Machine-learning estimates, not calculations

Crystal	Space group	Case	Theory	Result
monoclinic Ga$_{2}$O$_{3}$	-	Ca-Ta pair (Ca$_{\mathrm{Ga}}$–Ta$_{\mathrm{Ga}}$)	ML-estimated HSE06	binding energy (energy cost of separating the pair) for Fermi energy at the conduction band edge 0.2 eV
2H-MoS2	P63/mmc	Al on Mo's site next to W on Mo's site	surrogate HSE06	binding energy (energy cost of separating the pair) for Fermi energy at the valence band edge -0.12 eV
theta-Al$_{2}$O$_{3}$	C2/m, no. 12	In-S pair (In$_{\mathrm{Al}}$–S$_{\mathrm{O}}$)	ML-predicted HSE06	binding energy (energy cost of separating the pair) for In$_{\mathrm{Al}}^{×}$ + S$_{\mathrm{O}}^{••}$ -> (In$_{\mathrm{Al}}$–S$_{\mathrm{O}}$)$^{••}$ 0.26 eV
GaN	-	C-Ti pair (C$_{\mathrm{N}}$–Ti$_{\mathrm{Ga}}$)	ML-HSE06	binding energy (energy cost of separating the pair) for C$_{\mathrm{N}}^{×}$ + Ti$_{\mathrm{Ga}}^{•}$ -> (C$_{\mathrm{N}}$–Ti$_{\mathrm{Ga}}$)$^{•}$ 0.07 eV
polar orthorhombic HfO$_{2}$	Pca2$_{1}$, no. 29	Be-K pair (Be$_{\mathrm{i}}$–K$_{\mathrm{i}}$)	estimated HSE06	binding energy (energy cost of separating the pair) for Be$_{\mathrm{i}}^{×}$ + K$_{\mathrm{i}}^{•}$ -> (Be$_{\mathrm{i}}$–K$_{\mathrm{i}}$)$^{•}$ 0.28 eV
ZnSe	-	Al-Te pair (Al$_{\mathrm{Zn}}$–Te$_{\mathrm{Se}}$)	ML-estimated HSE06	binding energy (energy cost of separating the pair) for neutral pair from neutral constituents 0.1 eV
4H-SiC	P6$_{3}$mc, no. 186	substitutional P on the Si site next to an interstitial vanadium atom	ML-HSE06	binding energy (energy cost of separating the pair) for neutral pair from neutral constituents 1.15 eV
diamond-cubic Ge	Fd-3m	Cl on Ge's site next to Zn on Ge's site	ML-predicted HSE06	binding energy (energy cost of separating the pair) for Cl$_{\mathrm{Ge}}^{••}$ + Zn$_{\mathrm{Ge}}$′′ -> (Cl$_{\mathrm{Ge}}$–Zn$_{\mathrm{Ge}}$)$^{×}$ 1.92 eV
alpha-quartz SiO$_{2}$	-	As-B pair (As$_{\mathrm{Si}}$–B$_{\mathrm{Si}}$)	ML-predicted HSE06	binding energy (energy cost of separating the pair) for As$_{\mathrm{Si}}^{•}$ + B$_{\mathrm{Si}}$′ -> (As$_{\mathrm{Si}}$–B$_{\mathrm{Si}}$)$^{×}$ 1.44 eV
rutile GeO2	P42/mnm	interstitial C next to interstitial Li	ML-HSE06	binding energy (energy cost of separating the pair) for C$_{\mathrm{i}}^{×}$ + Li$_{\mathrm{i}}^{•}$ + 2 e⁻ -> (C$_{\mathrm{i}}$–Li$_{\mathrm{i}}$)′ 0.94 eV
c-BN	-	As-Ga pair (As$_{\mathrm{B}}$–Ga$_{\mathrm{B}}$)	ML-HSE06	binding energy (energy cost of separating the pair) for As$_{\mathrm{B}}$′′ + Ga$_{\mathrm{B}}^{×}$ -> (As$_{\mathrm{B}}$–Ga$_{\mathrm{B}}$)′′ 0.63 eV
AlN	-	Ge-Cl pair (Ge$_{\mathrm{Al}}$–Cl$_{\mathrm{i}}$)	ML-HSE06	binding energy (energy cost of separating the pair) for Ge$_{\mathrm{Al}}^{•}$ + Cl$_{\mathrm{i}}^{×}$ -> (Ge$_{\mathrm{Al}}$–Cl$_{\mathrm{i}}$)$^{•}$ 0.12 eV
GaAs	-	Ge-Be pair (Ge$_{\mathrm{Ga}}$–Be$_{\mathrm{i}}$)	estimated HSE06	binding energy (energy cost of separating the pair) for Fermi energy at the conduction band edge 0.27 eV
C-type Sc$_{2}$O$_{3}$	-	Cu-H pair (Cu$_{\mathrm{i}}$–H$_{\mathrm{i}}$)	estimated HSE06	binding energy (energy cost of separating the pair) for neutral pair from neutral constituents 3.73 eV
bixbyite In$_{2}$O$_{3}$	Ia$\bar{3}$, no. 206	Na-W pair (Na$_{\mathrm{In}}$–W$_{\mathrm{In}}$)	ML-predicted HSE06	binding energy (energy cost of separating the pair) for Na$_{\mathrm{In}}$′ + W$_{\mathrm{In}}^{•••}$ -> (Na$_{\mathrm{In}}$–W$_{\mathrm{In}}$)$^{••}$ 1.71 eV
zinc-blende SiGe	-	Mg-O pair (Mg$_{\mathrm{Ge}}$–O$_{\mathrm{i}}$), ordered mixed crystal	ML-HSE06	binding energy (energy cost of separating the pair) for Mg$_{\mathrm{Ge}}$′′ + O$_{\mathrm{i}}^{×}$ -> (Mg$_{\mathrm{Ge}}$–O$_{\mathrm{i}}$)′′ 0.4 eV